Q: What does an ML model of a learned potential give for As0.4Se0.29Si0.18S0.13 glass?
A: The volumetric mass density is 3.4 g/cm³.